According to ML-HSE06, La2HfTiF14 (C222) has an electronic permittivity of 2.20.
According to ML-HSE06, Ba2PrAlO5 (P21) has an electronic permittivity of 3.52.
According to ML-HSE06, YAgS2 (P-421m) has an electronic permittivity of 6.39.
According to ML-PBE0, Zr3TiO8 (I-42m) has an electronic permittivity of 4.82.